Estimated by a model fitted to DFT

| Compound | Theory | Work of separation [J/m2] |
|---|---|---|
| trigonal GaPO4(10-10) on an orthorhombic Si2N2O(100) substrate | ML-estimated r2SCAN+rVV10 | 2.09 |